Surrogate-model predictions

{"formula": "zinc-blende AlAs", "case": "Ta hopping between interstitial positions, singly positive", "xc": "ML-HSE06", "migration barrier [eV]": 1.87}
{"formula": "3C-SiC", "case": "Nb hopping between interstitial positions, net charge +5", "xc": "ML-predicted r2SCAN", "migration barrier [eV]": 3.5}
{"formula": "bixbyite Sc2O3", "case": "vacancy-mediated Ag diffusion on the Sc sublattice, net charge -5", "xc": "ML-estimated r2SCAN", "migration barrier [eV]": 2.27}
{"formula": "tetragonal ZrO2", "case": "Te hopping between interstitial positions, net charge +4", "xc": "surrogate r2SCAN", "migration barrier [eV]": 2.34}